- C<sub>5</sub>Ni<sub>2</sub>Sc<sub>3</sub>Th [C2/m, no. 12]: ML-DFT (r2SCAN) elastic constant C<sub>13</sub> 93 GPa
- AuC<sub>8</sub>Ca<sub>4</sub>Nb<sub>3</sub> [R-3m, no. 166]: ML-DFT (r2SCAN) imaginary part of the dielectric constant due to interband transitions at 3 eV 9.1
- As<sub>2</sub>CaSrZn<sub>2</sub> [P4mm, no. 99]: ML-r²SCAN+rVV10 universal anisotropy index A^U 0.65
- C<sub>8</sub>H<sub>11</sub>Cl<sub>2</sub>NPtRh [P-1, no. 2]: ML-r²SCAN+rVV10 DOS effective mass m<sub>d</sub>* of the conduction band 8.1 mₑ
- O<sub>6</sub>SmSr<sub>2</sub>Ta [P2<sub>1</sub>/c, no. 14], (021) face: ML-DFT (r2SCAN) isotropic surface stress f (tensile positive) 1.15 N/m
- Co<sub>3</sub>Hf<sub>4</sub>LaNi<sub>3</sub> [Pm, no. 6]: ML-DFT (r2SCAN) transverse sound velocity 1.89 km s⁻¹
- Ag(111) bonded to ThH2-structured Pt<sub>2</sub>Si(101): ML-r²SCAN+rVV10 equilibrium interfacial distance d<sub>0</sub> 2.25 Å
- K2Na2SrLi2P17 [I-4m2]: ML-r²SCAN shifted to the HSE06 gap refractive index along the c axis at 589 nm 2.78